Machine-learning estimates, not calculations

## CdSe (11-20) (P63mc) deposited on SrGd2O4 (001) (Pnma)
surrogate r²SCAN+rVV10 results
work per unit area to separate the interface into two free surfaces: 0.6 J/m^2

## AgYTe2 (001) (P-421m) deposited on RuGe (100) (P213)
surrogate r²SCAN+rVV10 results
work per unit area to separate the interface into two free surfaces: 1.3 J/m^2

## Pnma Ir3Si4(100) on Fm-3m Ag(100)
surrogate r²SCAN+rVV10 results
work per unit area to separate the interface into two free surfaces: 2.3 J/m^2

## Ru2Si (010) (Pnma) deposited on V3B4 (001) (Immm)
surrogate r²SCAN+rVV10 results
work per unit area to separate the interface into two free surfaces: 5.4 J/m^2

## Cu3Al (001) (Pmmn) deposited on CuTe (001) (Pmmn)
surrogate r²SCAN+rVV10 results
work per unit area to separate the interface into two free surfaces: 0.8 J/m^2

## Cmcm CaTi2O4(001) on Pbcn V2C(010)
surrogate r²SCAN+rVV10 results
work per unit area to separate the interface into two free surfaces: 3.5 J/m^2

## CuPd(110) on BiOCl(001) (matlockite structure)
surrogate r²SCAN+rVV10 results
remark: this method failed a lab check: a work of adhesion's change between two substrates
reversible work per unit area to separate the interface into two free surfaces: 0.6 J/m^2

## Pnma Co2Si(101) on P-3m1 Ac2O3(0001)
surrogate r²SCAN+rVV10 results
remark: this method failed a lab check: work of separation
work per unit area to separate the interface into two free surfaces: 1.7 J/m^2

## LaS (100) (Fm-3m) deposited on Ag (110) (Fm-3m)
surrogate r²SCAN+rVV10 results
work per unit area to separate the interface into two free surfaces: 1.4 J/m^2

## ZrGe (001) (Pnma) deposited on Cd (10-10) (P63/mmc)
surrogate r²SCAN+rVV10 results
work per unit area to separate the interface into two free surfaces: 1.6 J/m^2

## Mo3Si (110) (Pm-3n) deposited on Ru (0001) (P63/mmc)
surrogate r²SCAN+rVV10 results
work per unit area to separate the interface into two free surfaces: 5 J/m^2

## SnF4 (001) (I4/mmm) deposited on HfPdSn (100) (F-43m)
surrogate r²SCAN+rVV10 results
work per unit area to separate the interface into two free surfaces: 2 J/m^2

## I4/mcm Ta2B(001) on P-6m2 WN(10-10)
surrogate r²SCAN+rVV10 results
work per unit area to separate the interface into two free surfaces: 4.2 J/m^2

## ScTe (10-10) (P63/mmc) deposited on CoAl (111) (Pm-3m)
surrogate r²SCAN+rVV10 results
work per unit area to separate the interface into two free surfaces: 2.2 J/m^2

## R-3c InF3(01-12) on Fdd2 Au2O3(010)
surrogate r²SCAN+rVV10 results
work per unit area to separate the interface into two free surfaces: 1.1 J/m^2

## SnO2 (100) (P42/mnm) deposited on MgCN2 (01-12) (R-3m)
surrogate r²SCAN+rVV10 results
work per unit area to separate the interface into two free surfaces: 0.7 J/m^2

## Ge (100) (Fd-3m) deposited on Sr3P4 (100) (Fdd2)
surrogate r²SCAN+rVV10 results
work per unit area to separate the interface into two free surfaces: 1.5 J/m^2

## Si (100) (Fd-3m) deposited on Na2S (110) (Fm-3m)
surrogate r²SCAN+rVV10 results
work per unit area to separate the interface into two free surfaces: 0.9 J/m^2

## TiGe2 (010) (Fddd) deposited on V2AlC (0001) (P63/mmc)
surrogate r²SCAN+rVV10 results
work per unit area to separate the interface into two free surfaces: 4.2 J/m^2

## P63mc MoN(10-10) on R3m ZrCl2(0001)
surrogate r²SCAN+rVV10 results
remark: this method failed a lab check: work of separation
work per unit area to separate the interface into two free surfaces: 0.4 J/m^2

## Pb (001)/Ti2N (101)
surrogate r²SCAN+rVV10 results
remark: this method has passed no lab check, and failed one on pairs that react
reversible work per unit area to separate the interface into two free surfaces: 1.8 J/m^2

## Tl (0001)/WB (110)
surrogate r²SCAN+rVV10 results
remark: this method has passed no lab check, and failed one on pairs that react
reversible work per unit area to separate the interface into two free surfaces: 1.5 J/m^2

## Ti2GaN (10-10) (P63/mmc) deposited on RuO2 (100) (P42/mnm)
surrogate r²SCAN+rVV10 results
work per unit area to separate the interface into two free surfaces: 2.8 J/m^2

## Ir3Si (001) (I4/mcm) deposited on Sb2Se3 (100) (Pnma)
surrogate r²SCAN+rVV10 results
remark: this method failed a lab check: work of separation
work per unit area to separate the interface into two free surfaces: 2.3 J/m^2